Estimates for ideal, clean interfaces

fcc Ag (111) on a cubic InAs (111)A substrate was studied in estimated r2SCAN+rVV10 (remark: this method failed a lab check: work of separation), where its work of separation equals 1.09 J/m².

orthorhombic MoP2 (010) on a cubic CsHgF3 (100) substrate was studied in estimated r2SCAN+rVV10 (remark: this method failed a lab check: work of separation), where its work of separation equals 1.23 J/m².

cubic BaF2 (110) on a cubic LiBr (110) substrate was studied in estimated r2SCAN+rVV10, where its work of separation equals 0.63 J/m².

Pbam Ti9Se2(010) on Fm-3m YN(100) was studied in estimated r2SCAN+rVV10 (remark: this method failed a lab check: work of separation), where its work of separation equals 1.89 J/m².

hexagonal TiB2 (10-12) on a cubic C (111) substrate was studied in estimated r2SCAN+rVV10 (remark: this method failed a lab check: work of separation), where its work of separation equals 5.47 J/m².

orthorhombic YGe (010) on a NiAs-type RhTe (10-11) substrate was studied in estimated r2SCAN+rVV10, where its work of separation equals 2.24 J/m².

hexagonal NiAs (10-10) on a hexagonal K3As (0001) substrate was studied in estimated r2SCAN+rVV10 (remark: this method failed a lab check: work of separation), where its work of separation equals 0.84 J/m².

Within estimated r2SCAN+rVV10, TiAl(101) on N-ended TaN(10−12) (tungsten carbide structure) (remark: this method has passed no lab check, and failed one on pairs that react) is found to have a work of separation of 3.89 J/m².

B2 PrMg (100) on a cubic NiAl (110) substrate was studied in estimated r2SCAN+rVV10, where its work of separation equals 2.38 J/m².

cubic LaRh2 (111) on a rhombohedral Zr3O (0001) substrate was studied in estimated r2SCAN+rVV10, where its work of separation equals 3.17 J/m².

bcc Ta (110) on a marcasite-type CuSe2 (001) substrate was studied in estimated r2SCAN+rVV10, where its work of separation equals 3.86 J/m².

orthorhombic Pd3S (111) on a tetragonal WO3 (001) substrate was studied in estimated r2SCAN+rVV10 (remark: this method failed a lab check: work of separation), where its work of separation equals 0.68 J/m².